compound, space group, theory, largest atomic moment [μB]
AuFeO2, P63/mmc, ML-r2SCAN+U, 4.0